The (100) surface of NaAu3Ge2 [Imma] was studied in ML-DFT-r2SCAN, where its γ_surf equals 0.53 J/m².

Neutral v_P in Sn2Zn2As3P [C2, monoclinic] (P-rich) was studied in ML-DFT-r2SCAN, where its defect formation energy equals 1.97 eV.

ZnMg2LaP3 [P63/mmc, hexagonal] was studied in ML-DFT-r2SCAN, where its low-frequency dielectric constant equals 17.5.

ZnSiGe7B6O26 [Pnnm, orthorhombic] was studied in ML-DFT-r2SCAN, where its bulk modulus B equals 236 GPa.

monolayer SnO on NbS2 was studied in ML-r2SCAN+rVV10, where its unrelaxed work of separation W_sep equals 0.30 J/m².

TmTe5 [Cmcm, orthorhombic] was studied in ML-r2SCAN+D4, where its bulk modulus B equals 21.1 GPa.

amorphous Zr44Al29La21Ti6 oxide was studied in ML-r2SCAN with HSE06's shift (remark: a learned potential made the glass; this method failed a lab check), where its estimated Tauc-plot optical bandgap equals 4.80 eV.

AuCuGeSe3 [P21/c, monoclinic] was studied in ML-r2SCAN+rVV10, where its estimated bandgap equals 0.94 eV.

Within ML-DFT-r2SCAN, a (001) slab of Au5Ni5Mn2 [C2/m, monoclinic] is found to have an E_vac − EF of 4.76 eV.

Yb4AlGaBi2O12 [P1] was studied in ML-DFT-HSE06, where its estimated bandgap equals 3.39 eV.

La4Rh3 in contact with BeTe (001) was studied in ML-r2SCAN with HSE06 band edges (remark: this method failed a lab check), where its Schottky barrier to the conduction band equals 1.14 eV.

V2TiO7 [C2, monoclinic] was studied in ML-DFT-HSE06, where its estimated bandgap equals 3.37 eV.

Within ML-r2SCAN+rVV10, orthorhombic LiC (011) with a cubic SrSe (100) overlayer (remark: this method failed a lab check) is found to have a separation work of 0.42 J/m².

Within ML-DFT-r2SCAN, MgInBO4 [Cmcm] is found to have a mh* of 1.84 m0.

Within ML-DFT-r2SCAN, neutral v_Ag in Ag8SiS6 [Pmn21, orthorhombic] (Ag-rich) is found to have a defect formation energy of 0.56 eV.

Within ML-DFT-r2SCAN, Mo10Ir2Ga3 [Pnnm] is found to have a G of 115 GPa.

Sb14H36Cd2Cl8N6 [P-1, triclinic] was studied in ML-DFT-HSE06, where its estimated bandgap equals 2.71 eV.

Within ML-HSE06, on the structure from r2SCAN, Mn2GdRbO6 [Pmn21, orthorhombic] is found to have a HSE06 electronic dielectric constant of 6.19.

CuAg2PO4 [P4/nmm, tetragonal] was studied in ML-DFT-HSE06, where its estimated bandgap equals 1.43 eV.

Within ML-r2SCAN+rVV10, Al3TlRbCs3S8 [P-1, triclinic] is found to have a lattice contribution to the thermal conductivity at 300 K (directional average, single isotope per element, r2SCAN + BTE) of 0.42 W m-1 K-1.

Within ML-DFT-r2SCAN, Ru5Ta4Ag [P4/mmm, tetragonal] is found to have a plasma frequency of 3.46 eV.

Within ML-DFT-r2SCAN, Ni21Er2F6 [Fm-3m, cubic] is found to have a plasma frequency of 2.24 eV.

Within ML-r2SCAN with HSE06 band edges, Mg2Y in contact with β-Ga2O3 (010) (remark: this method failed a lab check) is found to have a Schottky barrier to the conduction band of 0.04 eV.

Within ML-r2SCAN+rVV10, LiGa2SnAs [R3m] is found to have a formation energy from the elements of -0.32 eV/atom.